Machine-learning estimates, not calculations

- 3C-SiC (F-43m), complex of Sb on the C sublattice and Bi occupying one Si site at nearest-neighbour separation: ML-estimated HSE06 (remark: shallow levels aren't counted) (+2/+1) level measured from the valence band maximum 2.08 eV
- monoclinic HfO2, single Na atom replacing Hf adjacent to interstitial O: ML-HSE06 binding energy (positive if they attract) (Na_Hf(-3) + O_i(-2) → Na_Hf–O_i(-5)) -0.66 eV
- diamond cubic Si (Fd-3m), Sb substituting for Si adjacent to substitutional Pd on the Si site: surrogate HSE06 (remark: shallow levels aren't counted) 0/-1 level below the conduction band minimum 0.13 eV
- WS2 (P63/mmc), Ta migration by the interstitial mechanism, bulk 2H, charge +2: surrogate r2SCAN migration energy 1.54 eV
- C (Fd-3m), Cr at an interstitial site adjacent to one Se atom in place of a host C atom: ML-HSE06 (remark: shallow levels aren't counted) transition level above valence band (+3/+2) 0.53 eV
- wurtzite GaN, Ag_Ga-H_i pair: ML-estimated HSE06 binding energy for Ag_Ga(0) + H_i(+1) → Ag_Ga–H_i(+1) 0.87 eV
- In2O3, Ba_int^+2, bixbyite: ML-predicted r2SCAN migration barrier 1.99 eV
- β-Ga2O3 (C2/m), Mg atom occupying a Ga site paired with Nb substituting for Ga: ML-HSE06 equilibrium binding energy at the conduction band's bottom 0.06 eV